# Neural-network predictions for possibly hypothetical materials (not simulated directly)

Q: What does ML-DFT (r2SCAN) give for CrGeMn2 [#216]?
A: The G-modulus is 32.8 GPa.

Task: estimate the ML-r²SCAN+rVV10 result for InHfSe4 [P2/m].
Answer: G-modulus 15.1 GPa